Compound  Space group  Case  Method  Remark  Result
amorphous Hf0.5Nb0.5O1.93N0.21 on 4H-SiC  -  -  ML-r2SCAN with hybrid band edges  a learned potential made the glass; this method failed a lab check  electron barrier -0.2 eV
Mg2IrSn  P42/mnm  (211) surface  ML-r²SCAN  -  adsorption energy of F by r2SCAN -2.1 eV
MgNd2SrS5  Immm  -  ML-r2SCAN+U  without LO-TO splitting  highest zone-center phonon frequency 417 cm⁻¹
Au2Pt2Ba4CsO16  P4/mmm  -  ML-HSE06  -  predicted band gap 0.0 eV
P-6m2 WC(10-11) on P41212 TeO2(110), fit 3  -  -  ML-r2SCAN+rVV10  this method failed a lab check  work of separation 2.9 J/m²
HgBa2H2Se2  I4/mmm  -  ML-HSE06  -  predicted band gap 1.9 eV
Nb3Ga2 in contact with 6H-SiC(0001)  -  -  ML-r2SCAN with HSE06 band edges  this method failed a lab check  electron barrier 0.9 eV
AgCu3F7  P-1  -  ML-r²SCAN  -  mean electron effective mass 10 electron masses